At the ML-DD-RSH-CAM level, F at the O position (F<sub>O</sub>) in Ca<sub>5</sub>La<sub>2</sub>O<sub>8</sub> (calcium lanthanum oxide) in No. 71 (remark: further charges may be stable) shows a (+/0) donor level above the valence band of 5.66 eV.

At the ML-r²SCAN+D3 level, amorphous GeSbTeS (atomic ratio Ge:Sb:Te:S = 24:15:54:7) (remark: a learned potential made the glass) shows a ΔE<sub>f</sub> of 0.00 eV/atom.